Estimated by a model fitted to DFT

- monoclinic ZrO2, vacancy-assisted diffusion of substitutional Ba on Zr sites, charge state -6: ML-predicted DFT (r2SCAN) migration barrier 2.97 eV
- wurtzite AlN (P6_3mc, hexagonal), Zn-Sb pair (Zn_Al–Sb_Al): ML-predicted hybrid DFT (HSE06) E_b (isolated defects minus complex) for neutral pair from neutral constituents 3.33 eV
- Si2N2O (Cmc21), C migration by the vacancy mechanism, orthorhombic, on N's site, paired with a vacancy of N, charge 0: ML-estimated DFT (r2SCAN) migration barrier 4.62 eV
- diamond cubic Si (Fd-3m, cubic), Ni-Fe pair (Ni_i–Fe_i): estimated hybrid DFT (HSE06) E_b (isolated defects minus complex) for (Fe_i–Ni_i)^{+} formed from Fe_i^{+} + Ni_i^{0} 0.18 eV
- Ge (Fd-3m), Ga migration by the interstitial mechanism, diamond-cubic, charge +3: surrogate DFT (r2SCAN) migration barrier 0.82 eV
- θ-Al2O3, Sn-Mg pair (Sn_Al–Mg_Al): ML-hybrid DFT (HSE06) E_b (isolated defects minus complex) for (Mg_Al–Sn_Al)^{0} formed from Mg_Al^{-} + Sn_Al^{+} 0.59 eV
- tetragonal SnO, Mg-Hf pair (Mg_Sn–Hf_Sn): ML-hybrid DFT (HSE06) (remark: shallow levels aren't counted) E_CBM - E(2−/0) 0.14 eV
- orthorhombic YF3, Au diffusing interstitially, charge state +3: estimated DFT (r2SCAN) migration barrier 2.06 eV
- rutile GeO2, Sb diffusing interstitially, charge state +3: ML-estimated DFT (r2SCAN) migration barrier 1.78 eV
- beta-Si3N4 (P6_3/m, hexagonal), Se-La pair (Se_N–La_Si): surrogate hybrid DFT (HSE06) E_b (isolated defects minus complex) for (La_Si–Se_N)^{2+} formed from La_Si^{+} + Se_N^{+} 0.44 eV
- β-Ga2O3, vacancy-assisted diffusion of substitutional Ta on Ga sites, charge state -1: estimated DFT (r2SCAN) migration barrier 2.74 eV
- 4H-SiC, Mn-N pair (Mn_i–N_C): surrogate hybrid DFT (HSE06) E_b (isolated defects minus complex) for neutral pair from neutral constituents 1.01 eV
- 2H-WSe2, Ti-Mg pair (Ti_W–Mg_W): surrogate hybrid DFT (HSE06) E_b (isolated defects minus complex) for (Mg_W–Ti_W)^{3-} formed from Mg_W^{2-} + Ti_W^{-} -0.55 eV
- tetragonal rutile SnO2, P-Cu pair (P_O–Cu_Sn): estimated hybrid DFT (HSE06) E_b (isolated defects minus complex) for (Cu_Sn–P_O)^{+} formed from Cu_Sn^{2-} + P_O^{3+} 5.14 eV
- bixbyite In2O3, O-Ca pair (O_i–Ca_In): ML-hybrid DFT (HSE06) E_b (isolated defects minus complex) for (Ca_In–O_i)^{+} formed from Ca_In^{-} + O_i^{2+} 1.68 eV
- cubic diamond (C), Si-Se pair (Si_C–Se_C): ML-hybrid DFT (HSE06) E_b (isolated defects minus complex) for (Se_C–Si_C)^{2+} formed from Se_C^{2+} + Si_C^{0} -0.85 eV
- ordered Hf0.5Zr0.5O2 (Pc, monoclinic), vacancy-Mg pair (Va_Hf–Mg_Zr), chemically ordered alloy: ML-hybrid DFT (HSE06) (remark: shallow levels aren't counted) E(3−/2−) - E_VBM 2.04 eV
- zinc blende GaP, La diffusing interstitially, charge state +3: surrogate DFT (r2SCAN) migration barrier 1.43 eV
- zinc blende ZnTe, Sb diffusing interstitially, charge state +1: ML-estimated hybrid DFT (HSE06) migration barrier 0.72 eV
- o-HfO2 (Pca2_1, orthorhombic), Cr-Ba pair (Cr_i–Ba_Hf): ML-hybrid DFT (HSE06) (remark: shallow levels aren't counted) E(+/2+) - E_VBM 1.59 eV
- wurtzite ZnO, Cu-Sr pair (Cu_i–Sr_Zn): ML-predicted hybrid DFT (HSE06) E_b (isolated defects minus complex) for (Sr_Zn–Cu_i)^{2+} formed from Sr_Zn^{0} + Cu_i^{2+} 0.1 eV
- hexagonal La2O3 (P-3m1), C on O's site next to Re on La's site: surrogate hybrid DFT (HSE06) (remark: shallow levels aren't counted) E_CBM - E(+/2+) 2.36 eV
- wurtzite BeO (P6_3mc, hexagonal), vacancy-Cu pair (Va_Be–Cu_Be): ML-predicted hybrid DFT (HSE06) (remark: shallow levels aren't counted) E_CBM - E(2−/−) 6.93 eV
- BN (F-43m), Mg on B's site next to P on B's site: ML-predicted hybrid DFT (HSE06) E_b (isolated defects minus complex) for n-type limit, E_F = E_c 0.64 eV
- cubic Y2O3, Hf-Cu pair (Hf_Y–Cu_Y): ML-estimated hybrid DFT (HSE06) E_b (isolated defects minus complex) for (Cu_Y–Hf_Y)^{2+} formed from Cu_Y^{+} + Hf_Y^{+} 0.07 eV
- hexagonal GaN, Te-O pair (Te_N–O_N): surrogate hybrid DFT (HSE06) E_b (isolated defects minus complex) for (O_N–Te_N)^{2+} formed from O_N^{+} + Te_N^{+} -0.26 eV
- fluorite CeO2, Si-La pair (Si_Ce–La_Ce): estimated hybrid DFT (HSE06) (remark: shallow levels aren't counted) E(0/+) - E_VBM 0.8 eV
- zinc blende AlAs, N-Be pair (N_As–Be_Al): estimated hybrid DFT (HSE06) E_b (isolated defects minus complex) for p-type limit, E_F = E_v 0.05 eV
- magnesium oxide MgO (Fm-3m, cubic), H-Sc pair (H_i–Sc_Mg): ML-estimated hybrid DFT (HSE06) (remark: shallow levels aren't counted) E_CBM - E(0/2+) 2.48 eV
- cubic ZnSe, N-Ga pair (N_Se–Ga_Se): ML-predicted hybrid DFT (HSE06) (remark: shallow levels aren't counted) E_CBM - E(2−/−) 0.88 eV
- InGaAs2 (P-4m2), Pd migration by the interstitial mechanism, ordered zinc-blende, charge +2: estimated hybrid DFT (HSE06) migration barrier 0.55 eV
- 2H-MoS2 (P63/mmc), B on Mo's site next to interstitial Cu: estimated hybrid DFT (HSE06) E_b (isolated defects minus complex) for (B_Mo–Cu_i)^{-} formed from B_Mo^{2-} + Cu_i^{+} 1.59 eV